Estimated by a model fitted to DFT

{"formula": "MoSi2(001)/KPrO2(0001)", "xc": "ML-r2SCAN+rVV10", "remark": "this method failed a lab check: work of separation", "work of separation [J/m²]": 0.39}